Formula	Space group	Case	Theory	Remark	Result
TlPrTe4	P4/nbm	magnesium-on-thallium substitution (Mg_Tl), defect formation energy minimized over growth conditions	ML-r²SCAN+rVV10 with HSE06 band edges	further charges may be stable	formation energy with Fermi level in mid gap 1.1 eV
BaSrY4Cr2N8	Pmm2	-	ML-DFT-r2SCAN	-	resistivity at 300 K 94 μΩ cm
junction between LaGaO3 and SrTixGe1−xO3 (x = 0.25) on a (001) SrZrO3 substrate	-	-	an ML model of a dielectric-dependent hybrid + SOC	this method failed a lab check	hole barrier from the first layer into the second -0.3 eV
Ga2O3/In2O3-doped ZnO glass (15.7 mol% Ga2O3 and 4.8 mol% In2O3)	-	-	ML-r²SCAN+rVV10	a learned potential made the glass	density 5.6 g/cm³